Zn3In2Se6 (Fmmm) was studied in ML-r2SCAN, where its hole Fröhlich coupling constant equals 1.20. Within ML-r2SCAN, Ti3GeO8 (I-42m) is found to have a hole Fröhlich coupling constant of 2.98. UAgS3 (Pnma) was studied in ML-r2SCAN+rVV10 and r2SCAN, where its hole Fröhlich coupling constant equals 1.54. Within ML-r2SCAN, Li3NaS2 (P21/m) is found to have a hole Fröhlich coupling constant of 3.5. Cd3CeI6Br2 (Pnma) was studied in ML-r2SCAN+rVV10 and r2SCAN, where its hole Fröhlich coupling constant equals 6.4. palladium dioxide (P21/c) was studied in ML-r2SCAN, where its hole Fröhlich coupling constant equals 0.153. VNbO5 (P4/n) was studied in ML-r2SCAN, where its hole Fröhlich coupling constant equals 3.2. Na2LiGaP2 (Cmce) was studied in ML-r2SCAN, where its hole Fröhlich coupling constant equals 1.21.